Estimates, from a fitted model

Columns: ML-estimated elastic constant C44 [GPa]; ML-estimated melting point [kelvins]; ML-estimated θ_D [K]; ML-estimated linear thermal expansivity [10⁻⁶/K]
intermetallic AgSn: 23, 625, 187, 19.1
YbPSe₄: 15, 1107, 175, 13.4
AlFeSnBiF₁₂: 24, 890, 313, 13.5
Ti₅Si₂.₉₄Ge₀.₀₆: 100, 2420, 578, 10.4
Mo₅SiP₂: 130, 2200, 462, 7.7
Sr₄PN₂F₇: 30, 1290, 335, 17.8
RbBaF₃ (rubidium barium fluoride): 14, 1299, 245, 22.9
La21Fe8Sb7Ir12: 31, 1425, 190, 11.1
Ag₅Si₃ (silver silicide): 37, 985, 276, 18.1
Cl₃LiMg: 13, 763, 323, 30.3
intermetallic Ba₃Sc₇Ru₂: 10, 1174, 196, 13.5
I₃Cl: 6.3, 332, 104, 54.1
Cs₀.₉K₀.₁BrO₃: 10, 633, 191, 54.7
intermetallic Ni₂MnCu: 110, 1446, 384, 13.7
MnS₀.₀₆O₀.₉₄: 72, 1935, 492, 12.2
Sc₂CdSe₃.₈S₀.₂: 30, 1597, 229, 8.9
trigonal trifluoroarsine (AsF₃) (P3̄c1): 7.5, 303, 190, 36.0
C0.9975O0.0025: 549, 2414, 2205, 1.2
intermetallic ReGa₂: 90, 1608, 373, 9.4
Y(Al2Cd)4: 41, 1034, 347, 17.3
Mg₃Ga₂Si₃O₁₂: 80, 1888, 696, 7.1
Mg0.41Nb0.59PbO3: 70, 1555, 342, 7.7
BT4 (BaTi₄O₉): 66, 1832, 527, 9.1
MgCuO₂ (magnesium copper oxide): 80, 1874, 574, 12.1
ordered Sr₀.₇₅Ca₀.₂₅: 10, 945, 154, 22.4
cubic SbS (Fm3̄m): 21, 861, 205, 19.1
TmI₂ (thulium iodide): 9, 1128, 131, 25.4
NaPb₃I₇ (sodium lead iodide): 8, 680, 107, 32.8
Mg2Pb3: 11, 626, 123, 25.9
ScGa2AgS5: 22, 1303, 267, 9.5
cubic Ge₀.₉₂Se₀.₀₈O₂ (Fm3̄m): 56, 1328, 496, 7.5
CeSr₂O₂C: 37, 1938, 333, 11.1